Estimates, from a fitted model

Columns: ML-estimated volume per atom [Å³]; ML-estimated enthalpy of formation from the elements [eV/atom]; ML-estimated coefficient of thermal conductivity [W/(m K)]
H7C5ClO4 is 9.92 -0.46 1.89
KC4N4H2 is 15.61 0.07 2.12
KAuCl4O12 is 15.61 -0.28 1.40
Li2AlO2Cl is 12.80 -2.7 3.93
YbZr3Sb5 is 24.1 -0.9 6.7
RbFeP2H2O6 is 13.38 -1.9 1.92
Tm2Hg2Se5 is 26.5 -1.2 0.81
ZnFCl0.3Br0.7 is 19.67 -1.9 1.68
ErAlIr is 18.57 -0.9 15.8
YbCuSi0.95Ge0.05 is 17.77 -0.58 16.3
Ca5Ni14.3W0.7B4 is 13.06 -0.33 20.0
Eu2MgCrO6 is 11.39 -3.1 4.55
Rb2HP6FeC6 is 20.9 0.18 2.17
P21/c KP2HO6 is 13.37 -2.3 1.58
TlInP2 is 25.9 -0.15 9.1
Ga4CeRh is 18.31 -0.69 17.1